| compound | space group | case | theory | remark | result |
|---|---|---|---|---|---|
| NbS2/ML h-BN junction | - | - | ML-r²SCAN+rVV10 with HSE06 band edges | this method failed a lab check | electron barrier 3.93 eV |
| Ca2FeGaO5 | Pnma | - | ML-HSE06 hybrid DFT | - | electronic permittivity 3.90 |
| bismuth selenide | No. 62 | Co replacing Bi, growth conditions giving the lowest defect formation energy | ML-r²SCAN+rVV10 with HSE06 band edges | further charges may be stable | formation energy with Fermi level in mid gap 1.30 eV |
| crystalline Pd3Hf/a-Al2O3 gate stack | - | - | ML-r2SCAN meta-GGA | a learned potential made the glass | unrelaxed work of separation 2.44 J/m² |
| Fm-3m LiCl(100)/Immm Sr2PdO3(001) | - | - | ML-r²SCAN+rVV10 with HSE06 band edges | - | valence offset (film less substrate) -2.41 eV |
| Fe12BO15 | No. 147 | - | ML-r²SCAN+U and HSE06 | - | electronic permittivity 5.28 |
| SrBeSn2O6 | No. 146 | - | ML-r²SCAN, quasi-harmonic to first order | - | mean linear thermal expansion at 300 K by r2SCAN 6.6 10⁻⁶/K |
| CaZr20Nb6N27 | Fm-3m | (331) surface | ML-RPBE | - | adsorption energy of H by RPBE -0.74 eV |
| Pm-3m LaSn3(110)/P4/nmm PbClF(001) interface | - | - | ML-r²SCAN+rVV10 | this method failed a lab check | work of separation 0.55 J/m² |
| Li2Cr3Sb3 | P63/mcm | - | ML-r²SCAN, from the Fermi surface | - | mean plasma frequency 2.09 eV |
| monolayer PtSe2 on PdTe2 | - | - | ML-r²SCAN+rVV10 with HSE06 band edges | this method failed a lab check | electron barrier 0.75 eV |
| NbPd5Cu6 | No. 71 | - | ML-r2SCAN meta-GGA | - | shear modulus 59 GPa |
| Tl14CuBr16 | No. 2 | - | ML-r²SCAN+rVV10 | - | hole mass 2.28 m_e |
| (Pr,Lu)Ox-inserted amorphous SiO2/HfO2 (inserted cations: 75% Pr, 25% Lu) | - | - | ML-r2SCAN meta-GGA | a learned potential made the glass; this method failed a lab check; the HfO2 is largely crystalline | threshold shift -0.523 V |
| Ta3Re3Si2B | No. 189 | (0001) slab | ML-r2SCAN meta-GGA | - | work function 4.43 eV |
| EuHfSbO6 | No. 111 | - | ML-r2SCAN meta-GGA | - | estimated band gap 0.49 eV |
| CdBiSbPt2S5 | No. 1 | T/K = 300 | ML-r2SCAN meta-GGA | - | isotopically pure lattice thermal conductivity 2.02 W/(m K) |
| Pnna SnWO4(010) on I4/mmm La2O2Te(103) | - | - | ML-r²SCAN+rVV10 | this method failed a lab check | work of separation 0.58 J/m² |
| LaZrTaO6 | P212121 | - | ML-HSE06 hybrid DFT | - | electronic permittivity 4.26 |
| Pd2Au2Zn | No. 139 | (110) slab | ML-r2SCAN meta-GGA | - | work function 5.02 eV |
| Ag2SiSe3 | No. 36 | - | ML-r2SCAN meta-GGA | - | bulk modulus 49.5 GPa |
| SrFeSbO5 | Pbam | (100) surface | ML-r²SCAN+U | - | ionization potential 5.07 eV |
| LuGaF6 | No. 148 | (10-11) slab | ML-r2SCAN meta-GGA | - | surface energy 0.91 J/m2 |
| MgAl2In | No. 38 | - | ML-r2SCAN meta-GGA | - | plasma frequency 9.04 eV |
| LiGa5S8 | No. 216 | - | ML-r2SCAN meta-GGA | without LO-TO splitting | highest zone-center phonon 417 cm-1 |
| Sn2HfO4 | No. 9 | - | ML-r²SCANh | - | formation energy -2.33 eV/atom |
| chalcopyrite AlGaP2 | - | P-on-Al antisite | ML-HSE06 hybrid DFT | further charges may be stable | transition level above valence band (+1/0) 1.47 eV |
| PbZr0.75Ti0.25O3/La0.5Bi0.5InO3 heterojunction, strained to Sr0.5Pb0.5Hf0.75Ti0.25O3 (001) | - | - | an ML model of a dielectric-dependent hybrid+SOC | this method failed a lab check | electron barrier from the first layer into the second 0.68 eV |
| Y5Si3 contact to β-Ga2O3(100) | - | - | ML-r²SCAN with HSE06 band edges | this method failed a lab check | electron barrier 0.06 eV |
| NH4Ge3O4(BO4) | No. 2 | - | ML-r²SCAN+rVV10 | - | bulk modulus 43.6 GPa |
| Zr19Sc3C6Se6N4 | P-1 | (001) surface | ML-r2SCAN meta-GGA | - | adsorption energy of N by r2SCAN -2.90 eV |
| SiAlTaOxNy glass (Si:Al:Ta = 41:33:26, O:N = 90:10) | - | - | ML-r2SCAN meta-GGA | a learned potential made the glass | estimated gap with tail states 3.14 eV |